# A fitted model's guesses for possibly hypothetical materials (not first-principles results)

radium strontium sulfide (RaSr$_{3}$S$_{4}$) (Cmmm) / ML-r2SCAN+rVV10 / splitting between the lowest and second-lowest conduction bands 0.04 eV
CsNaSeCl6 (P312) / ML-r²SCAN / splitting between the lowest and second-lowest conduction bands 0.06 eV
silver scandium tin telluride (AgScSnTe$_{3}$) (Pmn2$_{1}$) / ML-r2SCAN+rVV10 / splitting between the lowest and second-lowest conduction bands 0.09 eV
double perovskite Ca$_{2}$GaTaO$_{6}$ / ML-r²SCAN / splitting between the lowest and second-lowest conduction bands 0.02 eV
strontium palladium fluoride (SrPdF$_{4}$) (Fd$\bar{3}$m) / ML-r²SCAN / splitting between the lowest and second-lowest conduction bands 0.05 eV
YLaCS (P6$_{3}$mc) / ML-r²SCAN / splitting between the lowest and second-lowest conduction bands 0.69 eV
C$_{8}$H$_{12}$BrN$_{3}$O (P$\bar{1}$) / ML-r2SCAN+rVV10 / splitting between the lowest and second-lowest conduction bands 0.06 eV
Ag$_{2}$HgSiTeS$_{3}$ (Cm) / ML-r2SCAN+rVV10 / splitting between the lowest and second-lowest conduction bands 1.83 eV
Ag$_{3}$B$_{5}$O$_{9}$ (P2$_{1}$2$_{1}$2$_{1}$) / ML-r²SCAN / splitting between the lowest and second-lowest conduction bands 0.40 eV
lithium titanium selenide (Li$_{2}$TiSe$_{3}$) (C2/m) / ML-r²SCAN / splitting between the lowest and second-lowest conduction bands 0.06 eV
CsRbPtBr6 (P-1) / ML-r2SCAN+rVV10 / splitting between the lowest and second-lowest conduction bands 0.13 eV
Zr(IO$_{3}$)$_{4}$ (P4/n) / ML-r2SCAN+rVV10 / splitting between the lowest and second-lowest conduction bands 0.06 eV